Surrogate-model predictions for materials that may not exist (not simulated directly)

Cs3SbTe4 (Pnma), C_Sb by an ML model of the study of a defect (r2SCAN+rVV10, against HSE06's band edges, with one trapped carrier's self-interaction removed) (remark: further charges may be stable) -> defect formation energy E_f (E_F at midgap, most favorable chemical potentials) 3.06 eV
MgZr4N3 (P63/mmc), neutral N vacancy, N-rich by ML-DFT (r2SCAN) -> formation energy 3.70 eV
Cd0.5Hg0.5Se/Al0.875In0.125Sb heterojunction, strained to InAs (110) by ML-HSE06+SOC (remark: this method failed a lab check) -> conduction-band offset (In0.125Al0.875Sb minus Hg0.5Cd0.5Se) 1.52 eV
SrLa5Se8 (I-4) by ML-DFT (r2SCAN) -> bulk resistivity at room temperature 226 micro-ohm cm
MgPd5Au6 intermetallic (Immm), (001) face by ML-RPBE -> RPBE adsorption energy of H -0.15 eV
CdAlSbSe (Pmn21), V_Se, growth conditions giving the lowest defect formation energy by ML-r2SCAN with HSE06 band edges (remark: further charges may be stable) -> E_form (E_F at midgap) 1.63 eV
Ca2PN3 (Cmc21) by ML-DFT (r2SCAN) -> predicted bandgap energy 3.26 eV
amorphous Zr76Hf9Ge15 (at.%) by ML-DFT (r2SCAN) (remark: a learned potential made the glass; the modulus is about 15% above a fully relaxed glass's) -> modulus of elasticity 85 GPa